* Cu2 Se2 Sr1 (P-3m1): ML-r2SCAN+D4 formation energy -0.98 eV/atom